To the reader: each result here is what a machine-learned model estimates the named functional would give, not a calculation or measurement. Some random noise has been added.

Note that the surrogate r2SCAN film-substrate work of separation (including relaxation, with the impurity remaining on the surface where it is more stable) for Re(0001) bonded to ζ-Fe2N-type Mo2C(111) with Cl at a coverage of 1/2 ML in between (remark: not checked against measurements) is about 0.5 J/m2.
As for HfO2(111) (baddeleyite structure) covered first with an amount of F equivalent to 1/2 ML and then with Pd(001) (remark: not checked against measurements), the impurity-modified work of separation with surrogate r2SCAN comes out at 1.13 J/m2.
Result for the Be(0001)-on-YB2(10-11) (aluminium diboride structure) interface carrying 0.33 ML of H (remark: this method has passed no lab check, and failed one on pairs that react), surrogate r2SCAN+rVV10 level, interfacial work of separation (both surfaces relaxed, impurity retained by the one that binds it more strongly): about 1.24 J/m².
Note on the Au(001)/Pd2Si(0001) (Fe2P structure) junction incorporating 2.8 atoms/nm² of F (remark: this method has passed no lab check, and failed one on pairs that react): relaxed work of separation (cost per unit area of detaching the film, with the impurity on the more favourable face) with surrogate r2SCAN+rVV10 is 1.6 J/m².
The surrogate r2SCAN functional places the work of adhesion (energy per area to part the interface into relaxed surfaces, leaving the impurity where the energy is lower) for a film of TiN(001) on Fe2P-type Pd2Si(11-21) with 7.5e14 atoms/cm² of Cl at the interface (remark: not checked against measurements) at 0.43 J/m2.
According to surrogate r2SCAN, the interfacial work of separation (both surfaces relaxed, impurity retained by the one that binds it more strongly) for Ag(001) deposited over 8.2e14 Cl atoms per square centimetre on ζ-Fe2N-type V2C(110) (remark: not checked against measurements) equals about 0.2 J/m2.
For the Pb(001)-on-C40-type TaSi2(10-11) interface carrying 1.1e15 Cl atoms per square centimetre (remark: not checked against measurements), we find the surrogate r2SCAN film-substrate work of separation (including relaxation, with the impurity remaining on the surface where it is more stable) to be 0.25 J/m².
With the surrogate r2SCAN functional, the film-substrate work of separation (including relaxation, with the impurity remaining on the surface where it is more stable) for the Cu(111)/orthorhombic perovskite-type LaScO3(100) boundary decorated with 2.2 atoms/nm² of Cl (remark: not checked against measurements) works out to about 0.6 J/m².
Here the work of separation (relaxed, with the impurity staying on whichever surface gives the lower energy) for CuAu(101) deposited over 11.7 atoms/nm² of S on ζ-Fe2N-type V2C(110) (remark: this method has passed no lab check, and failed one on pairs that react) is given by surrogate r2SCAN+rVV10 as 1.14 J/m2.
As for the RuAl(110)-on-ζ-Fe2N-type Mo2C(111) interface carrying 1.0e15 F atoms per square centimetre (remark: not checked against measurements), the work of separation (relaxed, with the impurity staying on whichever surface gives the lower energy) with surrogate r2SCAN comes out at 1.1 J/m2.
Our surrogate r2SCAN estimate of the relaxed separation energy per unit area for Ag(111) on ZrN(001) (rock salt structure) with Cl at a coverage of 0.80 ML between them (remark: not checked against measurements) is 0.6 J/m².
Within surrogate r2SCAN+rVV10, the work of adhesion (energy per area to part the interface into relaxed surfaces, leaving the impurity where the energy is lower) for Mo(110) bonded to CrB-type NbB(010) with Mn at 0.92 monolayer coverage in between (remark: this method has passed no lab check, and failed one on pairs that react) comes to 5.8 J/m².
For an overlayer of Sb(0001) on orthorhombic perovskite-type LaGaO3(120) with 4.7 atoms/nm² of Ti at the buried interface (remark: this method failed a lab check: a work of adhesion's change between two substrates), we find the surrogate r2SCAN+rVV10 relaxed separation energy per unit area to be 1.27 J/m2.
The short answer is that the surrogate r2SCAN interfacial work of separation (both surfaces relaxed, impurity retained by the one that binds it more strongly) for Nb(110) bonded to BaO-ended cubic perovskite-type BaTiO3(001) with S at a coverage of 2/3 ML in between (remark: not checked against measurements) is 0.8 J/m2.
Density functional theory with surrogate r2SCAN+rVV10 puts the work of separation after relaxation for Au(001) on rutile-type IrO2(101) with H at 0.83 monolayer coverage between them (remark: this method has passed no lab check, and failed one on pairs that react) at 0.75 J/m².
The surrogate r2SCAN+rVV10 value of the interfacial work of separation for RuAl(110) on MoB(112) (α-MoB structure) with Al at a coverage of 0.17 ML trapped beneath the film (remark: this method has passed no lab check, and failed one on pairs that react) is 3.4 J/m2.
Our surrogate r2SCAN+rVV10 estimate of the relaxed film-substrate work of separation for Pb(001)/WSi2(110) (molybdenum disilicide structure) with 2.8e14 atoms/cm² of B between film and substrate (remark: this method has passed no lab check, and failed one on pairs that react) is about 1.3 J/m2.
